Calculated results with some random noise added

Substitutional Ge on the Al site directly beside the C-on-N substitution in wurtzite AlN was studied in approximate HSE06, where its position of the 0/-2 level above the VBM equals 5.28 eV.

Within approximate HSE06, the nearest-neighbour pair of substitutional Sc on the Hf site and the Nb-on-Hf substitution in monoclinic HfO2 is found to have a +1/0 charge-state transition energy above the VBM of 0.42 eV.

The Si_Hf-Ta_Hf pair in Hf0.5Zr0.5O2 in hafnia's polar orthorhombic form, with Hf and Zr in alternate (001) planes was studied in approximate HSE06 (remark: some electrons of Si_Hf–Ta_Hf(-2) may be the host's own), where its thermodynamic charge transition level (-1/-2) from the valence band equals 4.92 eV.